MgB2(10-11)/Ru(10-10) junction, lattice match 4 | ML-r²SCAN+rVV10 (remark: this method failed a lab check) | interfacial work of separation: 4.09 J/m^2
amorphous Zr67La33 oxide | ML-r²SCAN+rVV10 (remark: a learned potential made the glass) | modulus of elasticity: 114 GPa
δ-NbN(100)/Nb2GaC(0001) junction, lattice match 3 | ML-r²SCAN+rVV10 (remark: this method failed a lab check) | interfacial work of separation: 3.46 J/m^2
CoFe3B2 (No. 174) | ML-r2SCAN meta-GGA | formation enthalpy: -0.18 eV atom⁻¹
PbZnMg2Ca2F16 (No. 2) | ML-r2SCAN meta-GGA | effective hole mass: 15.4 m_0
Sb(0001)/YF3(111) (β-YF3 type) | ML-r²SCAN+rVV10 with HSE06 band edges | electron Schottky barrier: 4.49 eV
4H-SiC/a-Zn0.8Ti0.2O1.2 interface | ML-r²SCAN with hybrid band edges (remark: a learned potential made the glass; this method failed a lab check) | band offset CBM(Zn0.8Ti0.2O1.2) − CBM(4H-SiC): -1.15 eV
diantimony pentoxide (Sb2O5) (No. 62), Sb vacancy defect (Vac(Sb)) | ML-HSE06 hybrid DFT (remark: further charges may be stable) | trap level E_t − E_v (0/-): 1.90 eV
Pd5Ir3La2 (No. 72) | ML-r2SCAN meta-GGA | shear modulus: 47.1 GPa
P4/n SrBr2(001) on Fm-3m Li2O(111) | ML-r²SCAN+rVV10 with HSE06 band edges | band offset VBM(SrBr2) − VBM(Li2O): -1.28 eV
Fm-3m CaS(100) on Pnnm CrB4(001), fit 3 | ML-r²SCAN+rVV10 (remark: this method failed a lab check) | interfacial work of separation: 1.07 J/m^2
Sr3Co(ON)3 (P63/m), N vacancy | ML-HSE06 hybrid DFT (remark: further charges may be stable) | trap level E_t − E_v (+/0): 1.22 eV
RaO2 (No. 15), H at an interstitial site (H(i)) | ML-r²SCAN with HSE06 band edges (remark: further charges may be stable) | trap level E_t − E_v (0/-): 1.43 eV
β-In0.25Ga1.75O3/β-Al1.5In0.5O3 heterojunction, coherently strained to (001)-oriented β-Al0.5Ga1.5O3 | an ML model of a dielectric-dependent hybrid + SOC (remark: this method failed a lab check) | band offset VBM(β-In0.25Ga1.75O3) − VBM(β-Al1.5In0.5O3): 0.26 eV
LaRh2 deposited on 3C-SiC(001) | ML-r²SCAN with HSE06 band edges (remark: this method failed a lab check) | electron Schottky barrier: 0.70 eV
Ag9Mg3Ba2 (No. 21), neutral Ba vacancy defect (Vac(Ba)), Ba-rich | ML-r2SCAN meta-GGA | ΔE_f: 2.41 eV
Ga5CoHf (No. 123), (201) slab | ML-r2SCAN meta-GGA | vacuum work function: 4.37 eV
Mg2BrCl3 (R-3m), S on Cl's site | ML-HSE06 hybrid DFT (remark: further charges may be stable) | trap level E_t − E_v (+/0): 1.31 eV
MgAg2SiSe4 (No. 5) | ML-r²SCAN+rVV10 | CBM effective mass: 0.188 m_0
WCe4O10 (No. 87) | ML-r²SCAN+U | estimated bandgap: 0.82 eV
W(110)/LaInO3(001) (orthorhombic perovskite type) | ML-r²SCAN+rVV10 with HSE06 band edges | electron Schottky barrier: 0.89 eV
Hg0.125Cd0.3125Mg0.5625S0.75Te0.25/Al0.3125Ga0.6875As on GaAs(001) | ML-HSE06 + SOC (remark: this method failed a lab check) | band offset CBM(Al0.3125Ga0.6875As) − CBM(Hg0.125Cd0.3125Mg0.5625S0.75Te0.25): 0.51 eV
W(110)/La2O3(0001) (A-type sesquioxide type) | ML-r²SCAN+rVV10 (remark: this method failed a lab check) | interfacial work of separation: 1.62 J/m^2
In0.8125Al0.1875Sb/CdTe heterojunction, coherently strained to (001)-oriented CdSe0.375Te0.625 | ML-HSE06 + SOC (remark: this method failed a lab check) | band offset CBM(CdTe) − CBM(In0.8125Al0.1875Sb): 0.14 eV
a-Si0.87Ca0.13O0.86N0.67 | ML-r²SCAN+rVV10 (remark: a learned potential made the glass) | formation energy E_f: -2.12 eV atom⁻¹
In0.125Ga0.875As/In0.125Al0.875As0.125P0.875 on Si0.53125Ge0.46875(001) | ML-HSE06 + SOC (remark: this method failed a lab check) | band offset CBM(In0.125Al0.875As0.125P0.875) − CBM(In0.125Ga0.875As): -0.08 eV
Zr3Hf3BaO13 (No. 2) | ML-r2SCAN meta-GGA | optical dielectric constant calculated with r2SCAN: 4.20
ZnHf2O (No. 194) | ML-r2SCAN meta-GGA | formation enthalpy: -1.37 eV atom⁻¹
Mo2BaAs2 (No. 139) | ML-r2SCAN meta-GGA | estimated bandgap: 0.00 eV
MoCs4O5 (No. 2) | ML-r2SCAN meta-GGA | CBM effective mass: 3.2 m_0
ordered Mg0.75Zn0.25O (No. 8), Al-on-Zn substitution (Al(Zn)) | ML-HSE06 hybrid DFT (remark: further charges may be stable) | trap level E_t − E_v (+/0): 4.26 eV
Cr2Sr3O6 (No. 15) | ML-HSE06 hybrid DFT | estimated bandgap: 3.96 eV